Estimates, from a fitted model

For each compound: ML-estimated transverse sound velocity v_T [km/s]; ML-estimated formation enthalpy [eV/atom]; ML-estimated thermal conductivity κ [W/(m K)]; ML-estimated Debye temperature [K]; ML-estimated volume per atom [Å³]
NI: 1.20 0.57 2.6 120 28
AuCo3Cs3F12: 1.77 -2.4 1.0 218 17.2
ZnTiSb2Pt2: 2.17 -0.71 3.0 253 19.7
Hf2ScC: 2.73 -0.65 23 320 18.1
GdNi0.91Ru0.09Sb: 2.46 -0.9 2.0 288 21
Ti2AlC0.19O0.81: 4.66 -1.5 14 589 13.2
AlGe3: 2.67 -0.04 27 325 19.5
Ga2GeTe: 2.40 -0.27 6.0 272 26
LaAsIr: 1.92 -1.1 4.6 227 22
Er2EuMoIn6S16: 2.27 -1.2 0.9 250 22
NdCo1.8Ni0.2Si2: 3.49 -0.72 23 440 15.5
Mn5Ti: 3.41 -0.17 10 443 13.0
KCaSb: 2.18 -0.9 2.3 222 37
FeI3 (R-3, no. 148): 1.33 -0.29 1.1 121 35
SrH2O2: 2.54 -2.0 8 337 12.0
Ni2ZrCaSb2: 2.76 -0.8 2.8 327 20
PbZr0.95Ti0.05O3: 2.60 -2.7 1.7 350 14.3
Dy0.6Tm0.4: 1.74 -0.07 9 183 31
Mn3As: 2.63 -0.24 5.0 336 13.9
TaCo2O4: 2.84 -2.1 2.9 414 10.9
Mn1.071Ag0.02Cd0.0081Zn0.0009Te: 1.86 -0.53 2.0 189 26
Ti0.04Zr0.96: 2.37 -0.07 18 276 23
Co4Ca7N13: 3.55 -0.64 4.8 432 14.0
Ia-3d Zn3Ga2Si3O12: 3.93 -2.6 3.9 605 9.8
Cu4SiTe4: 2.00 -0.19 1.3 222 24
BaGeP2: 2.39 -0.72 4.1 270 26
La0.743Fe3.64Co0.36Sb12: 2.70 -0.20 1.6 302 22
BiKO4: 2.04 -1.0 1.8 244 16.8
Cu2.8Li0.2SbSe4: 1.93 -0.26 2.0 229 23
BaMn1.86Ni0.14As2: 2.29 -0.8 2.1 257 23
MnTe0.75AsSe2.25: 1.73 -0.39 1.4 185 25
PdHo2O4: 2.87 -3.0 4.3 380 12.9